HoMgNi (P-62m), (11-21) surface by ML-RPBE → adsorption energy of CH3 by RPBE 0.32 eV
Ta4CN (C2/m, monoclinic) by ML-r²SCAN → resistivity at 300 K 15.7 μΩ cm